Estimated by a model fitted to DFT

surrogate HSE06 predicts that a vacant gallium site next to an O_i interstitial in monoclinic Ga2O3 (remark: shallow levels aren't counted) has a 0/-1 level relative to the VBM of 1.78 eV.

ML-HSE06 gives the Ga_Al-Li_Al complex in corundum (Al2O3) (remark: shallow levels aren't counted) a transition level above valence band (+1/0) of 0.76 eV.

ML-HSE06 gives Be replacing a C atom paired with a F atom at an interstitial site in 4H-SiC (remark: shallow levels aren't counted) a transition level for 0/-1 relative to the VBM of 1.63 eV.

ML-HSE06 predicts that substitutional phosphorus on the nitrogen sublattice paired with a carbon atom at an interstitial site in wurtzite GaN (remark: shallow levels aren't counted) has a location of ε(+4/+3) above the valence band edge of 0.08 eV.

ML-estimated HSE06 predicts that Se on O's site next to Ti on Hf's site in monoclinic HfO2 (remark: shallow levels aren't counted) has a ε(0/-1) referenced to the valence band edge of 3.83 eV.

surrogate HSE06 gives the first-neighbour pair formed by a single Zn atom replacing Zr and substitutional Na on the Zr site in monoclinic ZrO2 (remark: shallow levels aren't counted) a transition level above valence band (-2/-3) of 1.61 eV.

ML-predicted HSE06 gives the Be_Si-Mg_Si pair in alpha-quartz SiO2 [P3221] (remark: shallow levels aren't counted) a thermodynamic -1/-2 level above the valence band of 3.75 eV.

ML-HSE06 gives Si substituting for C next to substitutional Sn on the C sublattice in C [Fd-3m] (remark: shallow levels aren't counted) a ε(+1/0) − E_V of 1.18 eV.

ML-predicted HSE06 predicts that a complex of C substituting for O and Si on the Ge sublattice at nearest-neighbour separation in quartz-type GeO2 (remark: shallow levels aren't counted) has a transition level above valence band (-1/-2) of 4.61 eV.

surrogate HSE06 predicts that interstitial H next to interstitial Ni in C-type Y2O3 (remark: shallow levels aren't counted) has a position of the +2/+1 level above the VBM of 2.64 eV.

ML-estimated HSE06 gives W substituting for B next to a Be_i interstitial in bulk hexagonal BN (remark: shallow levels aren't counted) a +1/0 ionization level above the VBM of 4.34 eV.

ML-HSE06 predicts that a complex of H at an interstitial site and the Cu_i defect at nearest-neighbour separation in diamond cubic Si [Fd-3m] (remark: shallow levels aren't counted) has an energy of the +2/0 transition above the valence band top of 0.04 eV.

ML-estimated HSE06 predicts that Fe replacing an Al atom next to S on the N site in wurtzite AlN (remark: shallow levels aren't counted) has a transition level above valence band (+1/0) of 2.45 eV.

ML-HSE06 gives the nearest-neighbour configuration of Na at an interstitial site and the N_i defect in wurtzite ZnO (remark: shallow levels aren't counted) a transition level above valence band (+2/+1) of 0.55 eV.

surrogate HSE06 gives Sn on In's site next to W on In's site in zinc-blende InP [F-43m] (remark: shallow levels aren't counted) a transition level above valence band (+2/+1) of 1.05 eV.